Machine-learning estimates, not calculations

Crystal & Functional & Remark & Result \\
\hline
tetragonal Hf$_2$Si(001)/rutile IrO$_2$(100) & estimated r²SCAN+rVV10 & - & separation work 5.9 J m⁻² \\
Im-3m Li(110) on Pnma GdGaO3(110) & estimated r²SCAN+rVV10 & this method failed a lab check: work of separation & separation work 1.9 J m⁻² \\
Fm-3m NiO(100) on P42/mnm GeO2(100) & estimated r²SCAN+rVV10 & - & separation work 1 J m⁻² \\
CsCl-type NdCd(110)/trigonal Sm$_2$O$_2$Se(01$\bar{1}$1) & estimated r²SCAN+rVV10 & this method failed a lab check: work of separation & separation work 1.7 J m⁻² \\
hexagonal ScTe(10$\bar{1}$0)/WC-type MoP(10$\bar{1}$1) & estimated r²SCAN+rVV10 & - & separation work 1.5 J m⁻² \\
Pnma Pt3Ge2(100) on R-3m Bi3Se4(0001) & estimated r²SCAN+rVV10 & - & separation work 1.5 J m⁻² \\
interface between Nb(110) and B-terminated TiB$_2$(0001) & estimated r²SCAN+rVV10 & this method has passed no lab check, and failed one on pairs that react & ideal work of separation (W$_{sep}$) 7 J m⁻² \\
cubic InAs(100)/cubic TiPtSn(100) & estimated r²SCAN+rVV10 & - & separation work 2.4 J m⁻² \\
Pm-3m NdCd(110) on Im-3m W(111) & estimated r²SCAN+rVV10 & - & separation work 3.3 J m⁻² \\
pyrite-type CuS$_2$(100)/cubic Ir(100) & estimated r²SCAN+rVV10 & - & separation work 2.8 J m⁻² \\
interface between Cd(0001) and LiF(110) & estimated r²SCAN+rVV10 & this method failed a lab check: a work of adhesion's change between two substrates & ideal work of separation (W$_{sep}$) 0.4 J m⁻² \\
monoclinic TaAs$_2$(20$\bar{1}$)/orthorhombic VB(111) & estimated r²SCAN+rVV10 & - & separation work 2.7 J m⁻² \\
hexagonal NaO(10$\bar{1}$0)/PbFCl-type CaHBr(001) & estimated r²SCAN+rVV10 & - & separation work 0.3 J m⁻² \\
tetragonal MoO$_2$(100)/orthorhombic NbB(010) & estimated r²SCAN+rVV10 & - & separation work 3.2 J m⁻² \\
Fm-3m Pd(100) on Im-3m Fe(111) & estimated r²SCAN+rVV10 & - & separation work 3.9 J m⁻² \\
palmierite-type Ba$_3$V$_2$O$_8$(01$\bar{1}$2)/orthorhombic Na$_2$PtO$_2$(010) & estimated r²SCAN+rVV10 & - & separation work 0.7 J m⁻² \\
Fm-3m AcH2(110) on P63/mmc WS2(0001) & estimated r²SCAN+rVV10 & this method failed a lab check: work of separation & separation work 1 J m⁻² \\
Fm-3m Cu(100) on Fm-3m LiH(100) & estimated r²SCAN+rVV10 & this method failed a lab check: work of separation & separation work 0.9 J m⁻² \\
interface between Ni(001) and PbF$_2$(111) & estimated r²SCAN+rVV10 & this method failed a lab check: a work of adhesion's change between two substrates & ideal work of separation (W$_{sep}$) 1 J m⁻² \\
hexagonal InGaO$_3$(0001)/rhombohedral NaYS$_2$(10$\bar{1}$4) & estimated r²SCAN+rVV10 & - & separation work 0.7 J m⁻² \\
interface between Ni(001) and NaTaO$_3$(001) & estimated r²SCAN+rVV10 & this method failed a lab check: a work of adhesion's change between two substrates & ideal work of separation (W$_{sep}$) 1.4 J m⁻² \\
TaN(10$\bar{1}$0) (P$\bar{6}$2m)/cubic AgCl(100) & estimated r²SCAN+rVV10 & this method failed a lab check: work of separation & separation work 2 J m⁻² \\
tetragonal CuGaSe$_2$(101)/cubic TiNiSn(110) & estimated r²SCAN+rVV10 & - & separation work 1.9 J m⁻² \\
interface between Ga(010) and PtCoO$_2$(11$\bar{2}$0) & estimated r²SCAN+rVV10 & this method has passed no lab check, and failed one on pairs that react & ideal work of separation (W$_{sep}$) 2.5 J m⁻² \\
interface between TiAl(101) and NbSi$_2$(0001) & estimated r²SCAN+rVV10 & this method has passed no lab check, and failed one on pairs that react & ideal work of separation (W$_{sep}$) 4.1 J m⁻² \\
Pnma ZrGe(001) on Fm-3m Tl2PtCl6(111) & estimated r²SCAN+rVV10 & this method failed a lab check: work of separation & separation work 1.2 J m⁻² \\
Pm-3m Ti3AlC(100) on I4/mcm TiSb2(110) & estimated r²SCAN+rVV10 & - & separation work 2.5 J m⁻² \\
tetragonal Ba$_2$ZnN$_2$(001)/tetragonal ZnSnP$_2$(110) & estimated r²SCAN+rVV10 & - & separation work 0.9 J m⁻² \\
kagome CoSn(0001)/trigonal TiTe$_2$(0001) & estimated r²SCAN+rVV10 & - & separation work 0.9 J m⁻² \\
body-centered tetragonal In(101)/cubic ScPd$_3$(100) & estimated r²SCAN+rVV10 & - & separation work 3 J m⁻² \\
trigonal AgScSe$_2$(10$\bar{1}$0)/chalcopyrite-type CuPN$_2$(100) & estimated r²SCAN+rVV10 & - & separation work 1.2 J m⁻² \\
cubic LaPb$_3$(100)/cubic BeS(100) & estimated r²SCAN+rVV10 & this method failed a lab check: work of separation & separation work 1.1 J m⁻² \\